Source of all values: a machine-learned model estimating the named method's output, not calculations or measurements. Some random noise has been added.

Result for the Ru(0001)/O-ended PdCoO2(0001) (delafossite structure) boundary decorated with an amount of B equivalent to 0.43 ML (remark: this method has passed no lab check, and failed one on pairs that react), ML-estimated r2SCAN+rVV10 level, relaxed separation energy per unit area: about 4.0 J/m2.
For S occupying one Si site at the plane of contact between WB2 and Si(111) (remark: an idealized interface), we find the ML-estimated r2SCAN segregation energy (energy change on moving the dopant from inside the semiconductor to its most stable interface site) to be -2.4 eV.
ML-estimated HSE06 predicts the complex binding energy (sum of the two neutral formation energies minus that of the neutral pair) for a complex of S at an interstitial site and the C interstitial at nearest-neighbour separation in rutile GeO2 to be about 1.2 eV.
The entry for substitutional Te on the Ge site in the interfacial region of Zr2Si (relaxed from COD 2310931)/Ge(111) (remark: an idealized interface) records the ML-estimated r2SCAN interfacial segregation energy (energy at the preferred interface site, taking the semiconductor interior as zero) as -2.5 eV.
System: one Ag atom in an interstitial position at the boundary between Si(001) and a film of Hf3Ge2 (U3Si2 type) (remark: an idealized interface); functional: ML-estimated r2SCAN; segregation energy (energy change on moving the dopant from inside the semiconductor to its most stable interface site): -1.31 eV.
Q: What is the ML-estimated HSE06 pair binding energy (energy of the isolated neutral defects minus that of the neutral pair) for the Ag interstitial immediately neighbouring Fe on the Zn sublattice in ZnS (F-43m)? A: 1.6 eV.
Note on an extra Zr atom between lattice sites at the interface that Si(110) forms with Hf (remark: an idealized interface): segregation energy per dopant atom with ML-estimated r2SCAN is about -2.3 eV.
When Co occupying one Mo site and F on the S sublattice side by side in bulk 2H-MoS2 is treated with ML-estimated HSE06, the binding energy (energy released when two neutral defects form a neutral pair) is 2.0 eV.
In this work, the relaxed work of separation for Rh(111) in contact with lithium niobate-type LiNbO3(11-20) across an interface containing 2.4e14 atoms/cm² of H (remark: not checked against measurements) at the ML-estimated r2SCAN level is 0.6 J/m2.
The solute segregation energy (energy with the dopant at its preferred interface site less that with it in the semiconductor) that ML-estimated r2SCAN assigns to Sb on the Si sublattice at the interface that Si(111) forms with YSb (rock salt) (remark: an idealized interface) is about -2.28 eV.
The value we adopt for the ML-estimated HSE06 neutral-state binding energy of a single Ni atom replacing Si with interstitial Zr as its nearest neighbour in Si (Fd-3m) is 2.2 eV.
As for an interstitial N atom in the first coordination shell of Hf at a site normally held by Ca in CaF2, the pair stabilization energy (energy saved by combining two neutral defects into a neutral complex) with ML-estimated HSE06 comes out at 6.0 eV.
ML-estimated HSE06 predicts the binding energy (separated minus paired, all defects neutral) for the 1NN complex of substitutional H with the Li interstitial in Si (Fd-3m) to be about 1.5 eV.
At the ML-estimated HSE06 level, the overall binding energy for the vacancy-centred Be3MgV cluster in Ge (Fd-3m) (remark: all defects neutral) is 2.9 eV.
